Surrogate-model predictions

At the ML-HSE06 level, the Mo(Ga)-C(O) associate in beta-gallium oxide in C2/m shows a pairing energy (positive if bound) for C(O)^3+ + Mo(Ga)^+ ⇌ (C(O)-Mo(Ga))^4+ of -0.59 eV.
According to surrogate HSE06, the Y(Hf)-Mn(Hf) associate in baddeleyite-type hafnium oxide has a pairing energy (positive if bound) for Mn(Hf)^0 + Y(Hf)^- ⇌ (Mn(Hf)-Y(Hf))^- of 0.16 eV.
At the ML-estimated HSE06 level, the Lu(Ga)-Cu(Ga) associate in gallium antimonide (GaSb) shows a pairing energy (positive if bound) for Cu(Ga)^0 + Lu(Ga)^0 ⇌ (Cu(Ga)-Lu(Ga))^0 of 0.14 eV.
At the surrogate HSE06 level, the Zn(i)-As(Zn) associate in IGZO (InGaZnO4) in P2/m (ordered alloy) shows a pairing energy (positive if bound) for n-type limit, E_F = E_c of 0.75 eV.
At the estimated HSE06 level, the O(i)-B(Si) associate in α-quartz silica in P3_221 shows a pairing energy (positive if bound) for B(Si)^0 + O(i)^0 ⇌ (B(Si)-O(i))^0 of 1.99 eV.
According to estimated HSE06, the Hf(In)-Be(In) associate in cubic indium oxide has a pairing energy (positive if bound) for neutral defects of 1.99 eV.
According to surrogate HSE06, the H(i)-W(Zr) associate in monoclinic zirconia in P2_1/c has a pairing energy (positive if bound) for Fermi level at the host's own trapped hole's level of -0.12 eV.
According to ML-predicted HSE06, Be on Zr's site next to C on O's site in ZrSiO4 in I41/amd has a pairing energy (positive if bound) for Be(Zr)^- + C(O)^6+ ⇌ (Be(Zr)-C(O))^5+ of 4.1 eV.
At the estimated HSE06 level, the Be(i)-Ta(Al) associate in rhombohedral lanthanum aluminate shows a pairing energy (positive if bound) for Ta(Al)^0 + Be(i)^2+ ⇌ (Ta(Al)-Be(i))^2+ of 0.66 eV.
According to ML-predicted HSE06, the O(i)-Lu(Y) associate in cubic yttrium oxide has a pairing energy (positive if bound) for Lu(Y)^0 + O(i)^0 ⇌ (Lu(Y)-O(i))^0 of 0.08 eV.
According to ML-estimated HSE06, the W(In)-Nb(In) associate in indium phosphide (InP) has a pairing energy (positive if bound) for Nb(In)^0 + W(In)^+ ⇌ (Nb(In)-W(In))^+ of 0.32 eV.
According to surrogate HSE06, As on N's site next to interstitial O in beta-Si3N4 in P63/m has a pairing energy (positive if bound) for neutral defects of 2.02 eV.
According to ML-HSE06, Mg on B's site next to Zn on B's site in cubic BAs in F-43m has a pairing energy (positive if bound) for n-type limit, E_F = E_c of -0.54 eV.
At the ML-HSE06 level, the Li(i)-Li(i) associate in germanium (Ge) shows a pairing energy (positive if bound) for n-type limit, E_F = E_c of 0 eV.
According to estimated HSE06, the v(Si)-Zn(Si) associate in 4H-silicon carbide in P6_3mc has a pairing energy (positive if bound) for neutral defects of 0.94 eV.
According to ML-predicted HSE06, the Cr(i)-v(Ga) associate in gallium nitride (GaN) has a pairing energy (positive if bound) for neutral defects of 6.42 eV.
According to surrogate HSE06, Sn on Ga's site next to a vacancy of Ga in zinc-blende GaP in F-43m has a pairing energy (positive if bound) for Sn(Ga)^+ + v(Ga)^- ⇌ (Sn(Ga)-v(Ga))^0 of 0.61 eV.
At the ML-predicted HSE06 level, Nb on Ga's site next to Sn on Ga's site in zinc-blende GaAs in F-43m shows a pairing energy (positive if bound) for n-type limit, E_F = E_c of 0.09 eV.
At the estimated HSE06 level, the Mg(Hf)-B(Hf) associate in HZO (HfZrO4) in Pc (ordered alloy) shows a pairing energy (positive if bound) for neutral defects of 1.63 eV.
At the ML-predicted HSE06 level, the La(Mo)-Ba(Mo) associate in 2H-molybdenum disulfide in P6_3/mmc shows a pairing energy (positive if bound) for Ba(Mo)^0 + La(Mo)^- ⇌ (Ba(Mo)-La(Mo))^- of 0.98 eV.
At the ML-predicted HSE06 level, the Cu(i)-Al(B) associate in hexagonal boron nitride shows a pairing energy (positive if bound) for Al(B)^0 + Cu(i)^+ ⇌ (Al(B)-Cu(i))^+ of 0.62 eV.
At the surrogate HSE06 level, the C(Si)-Ba(Si) associate in silicon (Si) shows a pairing energy (positive if bound) for Ba(Si)^0 + C(Si)^0 ⇌ (Ba(Si)-C(Si))^0 of 1.52 eV.
According to estimated HSE06, the W(Ge)-Ga(Ge) associate in rutile germanium dioxide in P4_2/mnm has a pairing energy (positive if bound) for E_F = E_v + E_g/2 of 0.97 eV.
At the estimated HSE06 level, the W(Al)-Ga(Al) associate in alpha-alumina shows a pairing energy (positive if bound) for E_F = E_v + E_g/2 of -0.04 eV.
At the estimated HSE06 level, N on O's site next to interstitial Cr in rutile SnO2 in P42/mnm shows a pairing energy (positive if bound) for neutral defects of 1.45 eV.
At the surrogate HSE06 level, Cu on Mg's site next to Ti on Mg's site in MgO in Fm-3m shows a pairing energy (positive if bound) for E_F = E_v + E_g/2 of 0.63 eV.
At the ML-estimated HSE06 level, the v(Cd)-Si(Cd) associate in cadmium telluride (CdTe) shows a pairing energy (positive if bound) for Si(Cd)^2+ + v(Cd)^0 ⇌ (Si(Cd)-v(Cd))^2+ of 0.35 eV.
According to surrogate HSE06, the Zn(Al)-C(As) associate in aluminum arsenide (AlAs) has a pairing energy (positive if bound) for neutral defects of -0.5 eV.
According to estimated HSE06, the v(La)-Mo(La) associate in hexagonal lanthanum oxide has a pairing energy (positive if bound) for Mo(La)^0 + v(La)^3- ⇌ (Mo(La)-v(La))^3- of 0.24 eV.
At the ML-HSE06 level, the O(i)-Se(S) associate in zinc-blende ZnS shows a pairing energy (positive if bound) for n-type limit, E_F = E_c of 0.13 eV.
According to estimated HSE06, the Ta(Ti)-Ag(Sr) associate in tetragonal strontium titanate in I4/mcm has a pairing energy (positive if bound) for n-type limit, E_F = E_c of 0.03 eV.
According to estimated HSE06, the Zn(Ca)-As(F) associate in fluorite calcium fluoride has a pairing energy (positive if bound) for As(F)^0 + Zn(Ca)^0 ⇌ (As(F)-Zn(Ca))^0 of 1.66 eV.